At the ML-DFT (r2SCAN) level, the (001) surface of AgTiF6 (P-1) (from the bulk band edges) shows an E_vac − E_CBM of 7.96 eV.

At the ML-hybrid DFT (HSE06) level, a (0 1 0) slab of FeLaCaO₄ (No. 20) (from the bulk band edges) shows an E_vac − E_CBM of 1.96 eV.